CaHfIr2Al (I-4m2) by ML-r2SCAN meta-GGA → dip position in the reflection spectrum 518 nm
MgCo4Ag8 (I4/mmm, tetragonal) by ML-r2SCAN meta-GGA → dip position in the reflection spectrum 527 nm